Properties predicted by machine learning for materials that may not exist (not calculations):

We ran ML-r2SCAN+rVV10 on I-43m Li3NbO4(110) on P63/mmc MoSe2(0001) (remark: this method failed a lab check) and found that its separation work is 0.3 J/m^2.

When a-Ta$_{0.55}$Ge$_{0.17}$Zr$_{0.14}$Ba$_{0.14}$O$_{2.135}$ is calculated with ML-r2SCAN with HSE06's shift (remark: a learned potential made the glass; this method failed a lab check), the predicted band gap energy by the Tauc method is 4.9 eV.